Machine-learning estimates for possibly hypothetical materials (not calculations).

Formula & Symmetry & System & Theory & Result \\
\hline
triclinic Cs6Hg3Rb6S2Se4 & #2 & - & ML-HSE06 & birefringence Δn 0.102 \\
monoclinic LaP6Y5 & #12 & - & ML-r²SCAN & D(E_F) 0.0639 per eV per atom \\
trigonal GaSe3Si & #162 & - & ML-r2SCAN+rVV10 and r2SCAN & vibrational frequency with the highest IR intensity 387 cm-1 \\
tetragonal Cu2ScSr & #123 & - & ML-r²SCAN & spectral position of the reflectivity minimum 496 nm \\
orthorhombic In2Ni6Zn & #62 & - & ML-r²SCAN & Im ε_inter at ħω = 1 eV 48.7 \\
monoclinic Cs4Fe2O5 & #14 & - & ML-r2SCAN+U & highest long-wavelength LO phonon frequency ω_LO 723 cm-1 \\
orthorhombic KLiO3Th & #63 & at 300 K & ML-r2SCAN+rVV10 & percentage contribution of four-phonon processes to the scattering of heat-carrying phonons 17.5 \\
Nb21Co3Rh6Pb2 & I-42m & - & ML-r²SCAN & D_calc 9.6 g cm⁻³ \\